A fitted model's guesses (not first-principles results):

[ML-r²SCAN with HSE06's shift] amorphous Ni63Y37 oxide (remark: a learned potential made the glass; this method failed a lab check): refractive index at 633 nm = 2.031
[ML-r²SCAN with HSE06's shift] amorphous ZrBiOx (Zr:Bi = 78:22) (remark: a learned potential made the glass; this method failed a lab check): refractive index at 633 nm = 2.265